# Values estimated by a neural network (not simulated directly)

Calculations on a (001) slab of Ba₃Li₄In₆O₁₃ [P2/m] (from the bulk band edges) with ML-DFT-r2SCAN yield an ionization potential of 4.32 eV. Calculations on a (112̄0) slab of K₄MgCl₆ [R3̄c] (from the bulk band edges) with ML-r2SCAN+rVV10 yield an ionization potential of 6.32 eV. Calculations on a (110) slab of ZnInGaS₄ [I4̄] (from the bulk band edges) with ML-DFT-HSE06 yield an ionization potential of 7.29 eV. With ML-r2SCAN+rVV10, we obtain for a (0001) slab of Sr₃Bi₂Te₂S₄ [R3̄m] (from the bulk band edges) an ionization potential of 5.60 eV. Calculations on a (010) slab of NaCaAsO₄ [Pnma] (from the bulk band edges) with ML-DFT-HSE06 yield an ionization potential of 7.29 eV. Calculations on a (112̄) slab of SrP₃ [C2/m] (from the bulk band edges) with ML-DFT-HSE06 yield an ionization potential of 4.23 eV. Calculations on a (0001) slab of Ni₆HgMo₁₀S₂O₄₄ [R3̄] (from the bulk band edges) with ML-DFT-HSE06 yield an ionization potential of 8.94 eV. With ML-DFT-HSE06, we obtain for a (101̄4) slab of CrBO₃ (chromium borate) [R3̄c] (from the bulk band edges) an ionization potential of 7.93 eV.